Estimated by a model fitted to DFT

| Crystal | Theory | Remark | Work of separation [J/m^2] |
|---|---|---|---|
| Pm-3m SrZrO3(110) on I-42d AgGaSe2(101) | ML-predicted r2SCAN+rVV10 | - | 0.88 |
| HfH2(112) [I4/mmm]/Ru(0001) [P6_3/mmc] interface | ML-predicted r2SCAN+rVV10 | - | 3.6 |
| P63/mmc V2AlC(0001) on Fm-3m InTe(111) | ML-predicted r2SCAN+rVV10 | - | 2.65 |
| CoSi2(110) [Fm-3m]/GaN(110) [F-43m] interface | ML-predicted r2SCAN+rVV10 | this method failed a lab check: work of separation | 2.22 |
| LaTe(100) [Fm-3m]/AgInO2(01-12) [R-3m] interface | ML-predicted r2SCAN+rVV10 | this method failed a lab check: work of separation | 2.01 |
| TaSb2(20-1) [C2/m]/Ta3Al2C(100) [P4_132] interface | ML-predicted r2SCAN+rVV10 | - | 2.22 |
| CoPt(100) [P4/mmm]/AuZn(110) [Pm-3m] interface | ML-predicted r2SCAN+rVV10 | - | 3.33 |
| TaSe3(001) [P2_1/m]/Nb2Se3(10-1) [P2_1/m] interface | ML-predicted r2SCAN+rVV10 | - | 0.64 |